crystal  method  remark  electron barrier from the first layer into the second [eV]
junction between In0.9375Ga0.0625As and AlAs0.0625Sb0.9375, coherently strained to (001)-oriented InP  ML-HSE06 with spin–orbit coupling  this method failed a lab check  1.05
junction between GaAs0.8125P0.1875 and GaAs0.1875P0.8125, coherently strained to (001)-oriented GaAs  ML-HSE06 with spin–orbit coupling  this method failed a lab check  0.00